crystal, space group, functional, result
Li₄Pd₃Ga, "Immm, No. 71", ML-r2SCAN meta-GGA, solar-weighted absorptance of an optically thick sample 31.6 %
Cu₂V₂O₇, "C2/c, No. 15", ML-r2SCAN+rVV10, magnetic energy difference ΔE = E_other − E_FM (lowest-energy other order) -11 meV per magnetic atom
RbPdPaS₃, "Cmcm, No. 63", ML-r2SCAN+rVV10 shifted to the HSE06 gap, refractive index n in the crystallographic c direction at λ = 589 nm 3.70
TaRh₂Au₈, "C2/m, No. 12", ML-r2SCAN meta-GGA, net magnetization 0.001 μB per atom